Estimates, from a fitted model

For each compound: ML-estimated melting point [K]; ML-estimated enthalpy of formation [eV/atom]; ML-estimated Young modulus [gigapascals]; ML-estimated bulk modulus B [GPa]
EuGa2O4 | 1751, -2.6, 113, 93
Mo3 Rh5 | 2058, -0.23, 356, 280
SrCrCl5 | 865, -2.0, 32.0, 25.4
Cs1 In2 P1 S10 | 864, -0.57, 26.3, 18.0
SrTlI3 | 759, -1.4, 20.5, 15.8
Ca1 Ga1 O5 V1 | 1469, -2.7, 127, 100
Ni1.02S1.9Se0.1 | 1199, -0.42, 136, 89
Rb2Sn(PS3)2 | 837, -0.79, 23.0, 17.1
Cd5 Sr1 | 850, -0.23, 62, 43.8
BaTl4Se3 | 1028, -0.8, 34.7, 26.4
Cl21 Hf4 K5 | 863, -2.2, 18.3, 13.6
Ce1 Mn2 | 1245, -0.13, 83, 68
Ge1 Nb1 S7 V1 | 1022, -0.75, 37.4, 20.8
NbN4 | 1015, 0.00, 143, 84
Y0.01Zr0.99S2 | 1706, -1.8, 62, 37.5
Gd1 O1 | 2836, -3.1, 203, 150
Nb1 Pd8 | 1679, -0.25, 192, 200
orthorhombic Se1 Yb2 [Pnma] | 1714, -1.5, 65, 45.8
TlTeCl | 645, -0.62, 24.2, 23.0
rhombohedral O1 Sc12 [R-3m] | 1680, -0.59, 90, 66
Rh0.05Ru0.95As2 | 1504, -0.39, 255, 156
monoclinic F6 Na2 Ru1 [C2/m] | 891, -2.5, 47.7, 38.7
Cd2 Ce1 | 1211, -0.35, 60, 53
Ca1 Ce2 Cr2 Nb2 O12 | 2153, -3.1, 202, 160
K1 Mo1 O6 V1 | 1033, -2.2, 53, 41.0
Dy26 Ru8 Si9 | 1510, -0.67, 103, 76
In9 Sr8 Tm26 | 1299, -0.33, 56, 38.4
Ag4 Dy2 Te5 | 1265, -0.78, 47.5, 42.6
Ca1 Sc2 | 1268, -0.04, 47.6, 38.1
Be2 Tc1 | 2195, -0.36, 318, 208
TeC3S42 | 361, 0.08, 14.0, 9.8
Bi3 Cs2 | 766, -0.44, 21.3, 16.7